Learned estimates of DFT results for materials that may not exist.

ML-r²SCAN+rVV10 with HSE06 band edges run on K2CdGeTe3S (space group Cm, no. 8), vacant Ge site, growth conditions giving the lowest defect formation energy (remark: further charges may be stable) finished: formation energy (EF = Eg/2) = 1.76 eV
ML-r²SCAN with HSE06 band edges run on GaAl3O6 (space group P-1, no. 2), Si-on-Ga substitution, growth conditions giving the lowest defect formation energy (remark: further charges may be stable) finished: formation energy (EF = Eg/2) = -0.19 eV
an ML model of the study of a defect (r²SCAN+rVV10, against HSE06's band edges, with one trapped carrier's self-interaction removed) run on Mg2AlIrSe5 (space group I4_1/amd, no. 141), O-on-Se substitution (remark: further charges may be stable) finished: formation energy of the defect with the Fermi level at mid-gap, under growth conditions that favour it = 2.25 eV
ML-r²SCAN with HSE06 band edges run on MgZn2As2 (space group P-3m1), S on As's site, in the growth that favours it most (remark: further charges may be stable) finished: formation energy (EF = Eg/2) = 1.10 eV
ML-r²SCAN+rVV10 with HSE06 band edges run on Bi4Te3S3 (space group Pmc2_1, no. 26), Sn-on-Bi substitution, growth conditions giving the lowest defect formation energy (remark: further charges may be stable) finished: formation energy (EF = Eg/2) = 0.45 eV
ML-r²SCAN with HSE06 band edges run on Ba6SnNb4O18 (space group R-3m, no. 166), Y-on-Ba substitution, growth conditions giving the lowest defect formation energy (remark: further charges may be stable) finished: formation energy (EF = Eg/2) = 0.27 eV
an ML model of the study of a defect (r²SCAN, against HSE06's band edges) run on Ga2SiSe (space group I-42d, no. 122), H in an interstitial position (remark: further charges may be stable) finished: formation energy of the defect with the Fermi level at mid-gap, under growth conditions that favour it = 1.65 eV
ML-r²SCAN with HSE06 band edges run on calcium metagermanate (CaGeO3) (space group Pnma, no. 62), Ru-on-Ge substitution, growth conditions giving the lowest defect formation energy (remark: further charges may be stable) finished: formation energy (EF = Eg/2) = -0.03 eV
ML-r²SCAN with HSE06 band edges run on GaAl3As4 (space group P-43m, no. 215), Zn-on-Ga substitution, growth conditions giving the lowest defect formation energy (remark: further charges may be stable) finished: formation energy (EF = Eg/2) = -0.06 eV
ML-r²SCAN with HSE06 band edges run on spinel zinc thioaluminate, Li-on-Zn substitution, growth conditions giving the lowest defect formation energy (remark: further charges may be stable) finished: formation energy (EF = Eg/2) = -0.04 eV
an ML model of the study of a defect (r²SCAN+rVV10, against HSE06's band edges) run on TaO4 (space group P-43n), interstitial Mn (remark: further charges may be stable) finished: formation energy of the defect with the Fermi level at mid-gap, under growth conditions that favour it = 1.42 eV
ML-r²SCAN+rVV10 with HSE06 band edges run on Sr2MgAs2 (space group Cmc2_1, no. 36), Nd-on-Sr substitution, growth conditions giving the lowest defect formation energy (remark: further charges may be stable) finished: formation energy (EF = Eg/2) = 0.19 eV